Estimates from a network trained on simulations for materials that may not exist.

At the ML-r2SCAN level, the K2Cu3Si3P2O15(1-11) surface (space group P1, no. 1) shows an adsorption energy E_ads of H at the r2SCAN level of -1.21 eV.